* La2InCu3Zn4 in P-4m2, tetragonal: ML-DFT (r2SCAN) lowest volume plasmon energy E_p 12.4 eV
* ZnY2MgIn4 in R-3m, rhombohedral: ML-DFT (r2SCAN) lowest volume plasmon energy E_p 12.2 eV
* La3Co3Si3As9Ir4 in I4mm, tetragonal: ML-DFT (r2SCAN) lowest volume plasmon energy E_p 18.2 eV
* PdRuO4 in Cmmm, orthorhombic: ML-DFT (r2SCAN) lowest volume plasmon energy E_p 9.0 eV
* Zr3IrSn4 in Pm: ML-DFT (r2SCAN) lowest volume plasmon energy E_p 15.8 eV
* Ni4InSi in Pmc21, orthorhombic: ML-DFT (r2SCAN) lowest volume plasmon energy E_p 17.3 eV
* Cu2AuGa in Pmmn: ML-DFT (r2SCAN) lowest volume plasmon energy E_p 13.4 eV
* Pt4Sn3Bi in Pm, monoclinic: ML-DFT (r2SCAN) lowest volume plasmon energy E_p 14.6 eV
* BaSr3Zn4AgS3 in P3m1: ML-DFT (r2SCAN) lowest volume plasmon energy E_p 9.7 eV
* Nb6Ni7 in R-3m: ML-DFT (r2SCAN) lowest volume plasmon energy E_p 15.4 eV
* La2ZnAu4Ge3 in P-4m2: ML-DFT (r2SCAN) lowest volume plasmon energy E_p 12.9 eV
* Li4MgAu5 in P4/mmm, tetragonal: ML-DFT (r2SCAN) lowest volume plasmon energy E_p 10.0 eV
* Tm2Al6Ga3 in P-62m, hexagonal: ML-DFT (r2SCAN) lowest volume plasmon energy E_p 14.7 eV
* La5Sn3C in P63/mcm, hexagonal: ML-DFT (r2SCAN) lowest volume plasmon energy E_p 12.4 eV
* Mg6Al5Sn in Cmmm, orthorhombic: ML-DFT (r2SCAN) lowest volume plasmon energy E_p 13.4 eV
* Sr3Mg4In4 in Immm: ML-DFT (r2SCAN) lowest volume plasmon energy E_p 10.6 eV